Machine-learning estimates for real and hypothetical materials

Calculations on Mn2In3Si (P63/mmc) with ML-r²SCAN yield a −ε1/ε2 at 633 nm of 0.21. With ML-HSE, we obtain for LaSc2Tl3Te6 (C2/m) a predicted E_gap with SO coupling of 0.61 eV. With ML-HSE06+SOC, we obtain for In0.4375Ga0.5625As/In0.0625Al0.9375As on In0.75Al0.25As(001) a predicted band gap Eg of In0.0625Al0.9375As of 1.49 eV. With ML-r2SCAN with HSE06 band edges, we obtain for the HfGa3/AlGaSb2(110) interface (remark: this method failed a lab check) a Schottky barrier Φp of 0.41 eV. With ML-r²SCAN, we obtain for Rh3Ni7 (C2/m) a longitudinal wave speed cL of 5.96 km s⁻¹. Calculations on Sc6AlSb2S3 (C2/m) with ML-r²SCAN yield an E_coh per atom of 4.91 eV atom⁻¹. Calculations on ZnBi2 (P43212) with ML-r²SCAN yield an electron effective mass mn* (density of states) of 0.51 m_0. With ML-r2SCAN with HSE06 band edges, we obtain for the YSe/CdZnTe2(001) interface (remark: this method failed a lab check) a Schottky barrier Φp of 0.91 eV.